PbZr0.75Ge0.25O3/KTaO3 on SrTiO3(001)
functional: an ML model of a dielectric-dependent hybrid+SOC
remark: this method failed a lab check
barrier height for electrons going from PbZr0.75Ge0.25O3 to KTaO3: -0.44 eV

junction between Sr0.5Ca0.5TiO3 and KTa0.75Nb0.25O3, strained to PbZrO3 (001)
functional: an ML model of a dielectric-dependent hybrid+SOC
remark: this method failed a lab check
barrier height for electrons going from Sr0.5Ca0.5TiO3 to KTa0.75Nb0.25O3: -0.27 eV

Sr0.5Ca0.5Zr0.5Ti0.5O3/KTaO3 on SrZr0.25Ti0.75O3(001)
functional: an ML model of a dielectric-dependent hybrid+SOC
remark: this method failed a lab check
barrier height for electrons going from Sr0.5Ca0.5Zr0.5Ti0.5O3 to KTaO3: -0.80 eV

junction between Ba0.5Sr0.5TiO3 and KTaO3, strained to BaTiO3 (001)
functional: an ML model of a dielectric-dependent hybrid+SOC
remark: this method failed a lab check
barrier height for electrons going from Ba0.5Sr0.5TiO3 to KTaO3: 0.11 eV

SrSnO3/SrZrO3 on Ba0.5Ca0.5TiO3(001)
functional: an ML model of a dielectric-dependent hybrid+SOC
remark: this method failed a lab check
barrier height for electrons going from SrSnO3 to SrZrO3: 1.52 eV

K0.5Na0.5NbO3/CaZrO3 on KNbO3(001)
functional: an ML model of a dielectric-dependent hybrid+SOC
remark: this method failed a lab check
barrier height for electrons going from K0.5Na0.5NbO3 to CaZrO3: 2.72 eV

junction between β-Al1.25In0.5Ga0.25O3 and β-(Al0.375Ga0.625)2O3, strained to β-Al1.5In0.5O3 (001)
functional: an ML model of a dielectric-dependent hybrid+SOC
remark: this method failed a lab check
barrier height for electrons going from β-Al1.25In0.5Ga0.25O3 to β-Al0.75Ga1.25O3: 0.19 eV

junction between β-(Al0.75In0.25)2O3 and β-Al0.5In0.5GaO3, strained to β-In0.25Ga1.75O3 (001)
functional: an ML model of a dielectric-dependent hybrid+SOC
remark: this method failed a lab check
barrier height for electrons going from β-Al1.5In0.5O3 to β-Al0.5In0.5GaO3: -0.78 eV